Machine-learning estimates for materials that may not exist

formula; symmetry; theory; remark; result
AgVO₂F₂; P2₁, monoclinic; ML-r²SCAN+rVV10; -; modulus of rigidity 19.4 GPa
tetragonal TeO₂(110)/rhombohedral InSe(0001) junction; -; ML-r²SCAN+rVV10; this method failed a lab check; work per unit area to separate the interface into two free surfaces 0.22 J/m²
amorphous Y₀.₆₃Si₀.₃₇O₁.₂₂₅N₀.₃₀₆; -; an ML model of a learned potential; -; density 4.41 g/cm3
amorphous Hf83Lu17 oxynitride with 26% N; -; ML-r²SCAN+rVV10; a learned potential made the glass; energy of formation -3.19 eV atom⁻¹